Surrogate-model predictions

1. orthorhombic AuSn₄ (001) on monoclinic NbAs₂ (201̄): ML-r²SCAN+rVV10 work of separation W_sep 1.26 J/m^2
2. Immm Na2PtO2(011) on Cmc21 Si2N2O(110): ML-r²SCAN+rVV10 work of separation W_sep 1.78 J/m^2